Rough figures, taken from calculations and perturbed at random

wurtzite AlN (P63mc), complex of the C-on-N substitution and a single Mg atom replacing Al at nearest-neighbour separation
functional: approximate HSE06
remark: C_N–Mg_Al(+4) can rearrange into a lower defect; C_N–Mg_Al(+4) may not be converged
ε(+4/0) above the valence band maximum: 0.89 eV

wurtzite GaN (P63mc), one B atom in place of a host Ga atom directly beside the Cd-on-Ga substitution
functional: approximate HSE06
stabilization energy of the pair in B_Ga(0) + Cd_Ga(0) → B_Ga–Cd_Ga(0): -0.03 eV

alpha-quartz SiO2 (P3221), F atom occupying an O site paired with a Mg_Si substitution
functional: approximate HSE06
binding energy associated with F_O(+1) + Mg_Si(-1) → F_O–Mg_Si(0): 3.12 eV

ferroelectric orthorhombic HfO2, complex of Sc substituting for Hf and a Ti atom occupying a Hf site
functional: approximate HSE06
pair binding energy at total charge 0: 0.23 eV

rhombohedral LaAlO3, nearest-neighbour pair of Sr at a site normally held by La and the Sr-on-La substitution
functional: approximate HSE06
remark: the host may rearrange around Sr_La–Sr_La(+1)
transition level above valence band (+1/0): 0.55 eV

diamond cubic Si (Fd-3m), 1NN complex of a single Au atom replacing Si with the Ga_Si substitutional defect
functional: approximate HSE06
(-1/-2) level measured from the valence band maximum: 1.49 eV

zinc-blende InP, C on P's site next to P on In's site
functional: approximate HSE06
energy of the 0/-1 transition above the valence band top: 1.28 eV

zinc-blende AlAs, nearest-neighbor pair of silicon in place of one aluminum atom and a C_As substitution
functional: approximate HSE06
binding energy in the neutral charge state: 2.84 eV

Al2O3 (R-3c), interstitial Pt diffusion, corundum, charge +2, unpaired electrons: 2
functional: approximate r2SCAN
remark: If the spin changes on the way, to 0 unpaired electrons, the barrier in r2SCAN could be as low as 1.50 eV; If the spin changes on the way, to 0 unpaired electrons, the barrier in HSE06 could be as low as 1.47 eV
diffusion barrier (in all three dimensions): 2.57 eV

SiC (P63mc), interstitial Ni diffusion, 4H, charge 0
functional: approximate r2SCAN
activation energy for migration (within the (0 0 1) plane): 1.6 eV

monoclinic ZrO2, C occupying one O site with a single Si atom replacing Zr as its nearest neighbour
functional: approximate HSE06
transition level above valence band (+2/-2): 3.37 eV

beta-Ga2O3, 1NN complex of the Ti_Ga substitutional defect with a single Ga vacancy
functional: approximate HSE06
transition level above valence band (+1/0): 0.4 eV